Machine-learning estimates, not calculations

Compound	Theory	Remark	Work of separation [J/m²]
I4/mcm Cr5B3(001) on Fd-3m PrPt2(110)	ML-predicted r²SCAN+rVV10	-	4.18
CoAl(110) on IrO2(101) (rutile structure)	ML-predicted r²SCAN+rVV10	this method has passed no lab check, and failed one on pairs that react	3.57
tetragonal ThOTe(001) covered by orthorhombic PtSi(011)	ML-predicted r²SCAN+rVV10	this method failed a lab check: work of separation	0.64
P63/mmc BN(0001) on Fd-3m C(100)	ML-predicted r²SCAN+rVV10	-	1.22
P6422 TaSi2(10-11) on P-421m BaS3(100)	ML-predicted r²SCAN+rVV10	this method failed a lab check: work of separation	1.74
η′-Cu6Sn5(001) covered by CsCl-type PrCd(100)	ML-predicted r²SCAN+rVV10	-	2.54
orthorhombic CuSbS2(001) covered by cubic Ir(111)	ML-predicted r²SCAN+rVV10	this method failed a lab check: work of separation	1.94
tetragonal Ba2SnO4(001) covered by cubic AlAs(100)	ML-predicted r²SCAN+rVV10	-	1.43
hexagonal Zr(0001) covered by trigonal TiTe2(0001)	ML-predicted r²SCAN+rVV10	-	2.01
rhombohedral Ba2BiSbO6(10-14) covered by cubic CdSe(110)	ML-predicted r²SCAN+rVV10	-	0.58
monoclinic ZrSe3(001) covered by tetragonal Bi2OS2(001)	ML-predicted r²SCAN+rVV10	-	0.32
cubic SnF3(110) covered by rock-salt MgO(100)	ML-predicted r²SCAN+rVV10	-	0.68
Ag(111)/orthorhombic perovskite-structured LaInO3(001) interface	ML-predicted r²SCAN+rVV10	this method failed a lab check: a work of adhesion's change between two substrates	0.97
CoAl(110)/orthorhombic perovskite-structured NaTaO3(120) interface	ML-predicted r²SCAN+rVV10	this method failed a lab check: a work of adhesion's change between two substrates	0.86
Ru(0001) on Li2O(111) (antifluorite structure)	ML-predicted r²SCAN+rVV10	this method failed a lab check: a work of adhesion's change between two substrates	0.76
cubic GaN(110) covered by cubic NaBr(100)	ML-predicted r²SCAN+rVV10	-	0.39